BaSb2Cl12 (P1) by ML-r2SCAN → static εr 5.9
NiZr(BTe3)2 (R-3) by ML-r²SCAN+U, with HSE06's ε∞ → static εr 17